# Surrogate-model predictions for materials that may not exist (not first-principles results)

Crystal & Symmetry & System & Functional & Remark & Result \\
\hline
bilayer NiI2 & - & - & ML-r²SCAN+rVV10 & this method failed a lab check & ideal work of separation 0.23 J/m2 \\
tin oxide (SnO$_{2}$) & Fm$\bar{3}$m, #225 & (110)-oriented surface & ML-r2SCAN & - & VBM depth below vacuum 7.2 eV \\
Cs$_{2}$Pt(CN)$_{4}$ (001) surface & Imma, #74 & from the bulk band edges & ML-r2SCAN & - & VBM depth below vacuum 5.8 eV \\
NdPdTe2 & Cmcm & - & ML-r2SCAN & - & free-carrier plasma frequency 3.3 eV \\
YScO$_{3}$–Y$_{0.5}$Bi$_{0.5}$ScO$_{3}$ heterointerface grown on GdScO$_{3}$(001) & - & - & an ML model of a dielectric-dependent hybrid+SOC & this method failed a lab check & valence-band edge of YScO$_{3}$ above that of Y$_{0.5}$Bi$_{0.5}$ScO$_{3}$ -0.9 eV \\
yttrium mercury telluride (Y$_{3}$HgTe$_{2}$) & Pm, #6 & - & ML-r2SCAN & - & K$_{0}$ 61 GPa \\
Nb(110) on BN(0001) (layered boron nitride structure) & - & - & ML-r²SCAN+rVV10 & this method failed a lab check & work of separation W$_{sep}$ 0.7 J/m2 \\
silver magnesium gallium sulfide (AgMg$_{2}$GaS$_{4}$) & I$\bar{4}$2m, #121 & (102)-oriented surface & ML-r2SCAN & - & surface energy per unit area 0.6 J/m2 \\